Sr3BiO3Br3 in P4/n
functional: ML-r2SCAN meta-GGA
predicted direct gap E<sub>g</sub>,dir with spin-orbit coupling included: 3.83 eV

Rb<sub>2</sub>TaSeBr<sub>5</sub> in #107
functional: ML-r2SCAN+rVV10
predicted direct gap E<sub>g</sub>,dir with spin-orbit coupling included: 1.73 eV

K<sub>2</sub>PbHfS<sub>4</sub> in #10
functional: ML-HSE06 hybrid DFT
predicted direct gap E<sub>g</sub>,dir with spin-orbit coupling included: 1.49 eV

Ca<sub>4</sub>SnPt<sub>4</sub>O<sub>11</sub> in #2
functional: ML-r2SCAN meta-GGA
predicted direct gap E<sub>g</sub>,dir with spin-orbit coupling included: 1.02 eV

Bi<sub>4</sub>MgS<sub>7</sub> in #8
functional: ML-GW (G0W0 from r2SCAN)
predicted direct gap E<sub>g</sub>,dir with spin-orbit coupling included: 1.16 eV

Cs<sub>4</sub>ZrHg<sub>3</sub>I<sub>6</sub>F<sub>8</sub> in #2
functional: ML-HSE06 hybrid DFT
predicted direct gap E<sub>g</sub>,dir with spin-orbit coupling included: 3.01 eV

Bi<sub>4</sub>CaS<sub>7</sub> in #8
functional: ML-GW (G0W0 from r2SCAN)
predicted direct gap E<sub>g</sub>,dir with spin-orbit coupling included: 1.11 eV

Ba<sub>3</sub>SrLa<sub>2</sub>Sb<sub>2</sub>O<sub>12</sub> in #14
functional: ML-HSE06 hybrid DFT
predicted direct gap E<sub>g</sub>,dir with spin-orbit coupling included: 5.67 eV